Machine-learning estimates, not calculations

| crystal | space group | system | method | remark | result |
|---|---|---|---|---|---|
| ZnTe | F-43m | Mn on Zn's site next to a vacancy of Te | ML-HSE06 | shallow levels aren't counted | (+1/+2) charge transition level above the VBM 0.61 eV |
| cubic C (carbon) | #227 | interstitial beryllium neighboring a sulfur substitutional | estimated HSE06 | - | pair binding energy (energy released on pairing) for neutral pair from neutral constituents 1.63 eV |
| 4H-silicon carbide | - | interstitial copper neighboring a substitutional niobium impurity at the silicon site | estimated HSE06 | - | pair binding energy (energy released on pairing) for Fermi energy at mid-gap 0.46 eV |
| HfZrO4 | Pc | Fe on Zr's site next to Ge on Hf's site, an ordered alloy | estimated HSE06 | shallow levels aren't counted | (+1/+2) charge transition level above the VBM 0.5 eV |